Machine-learning estimates, not calculations

When the S-on-As substitution paired with Hf occupying one Ga site at nearest-neighbour distance in zinc-blende GaAs is calculated with surrogate HSE06, the binding energy of the complex formed via Hf_Ga(+1) + S_As(+1) + 2 e⁻ → Hf_Ga–S_As(0) is 0.3 eV.
When a complex of N at a site normally held by O and a single N atom replacing O at nearest-neighbour separation in monoclinic HfO2 is calculated with ML-estimated HSE06, the binding energy evaluated at the conduction band's bottom is -0.29 eV.
We ran ML-estimated HSE06 on the Fe_i defect directly beside the O_C substitutional defect in 3C-SiC and found that its pair binding energy (O_C(+2) + Fe_i(+1) → O_C–Fe_i(+3)) is -1 eV.
We ran estimated HSE06 on the Ni_i-O_i complex in monoclinic ZrO2 and found that its binding energy (positive if they attract) (between neutral defects) is 1.88 eV.
When an O vacancy beside Mo at a Ga site in β-Ga2O3 is calculated with estimated HSE06, the pair binding energy (Mo_Ga(0) + v_O(0) → Mo_Ga–v_O(0)) is 0.4 eV.
We ran ML-predicted HSE06 on the nearest-neighbour configuration of the K interstitial and the Hf_Al substitutional defect in wurtzite AlN (P63mc) and found that its binding energy (positive if they attract) (Hf_Al(+1) + K_i(+1) → Hf_Al–K_i(+2)) is -0.37 eV.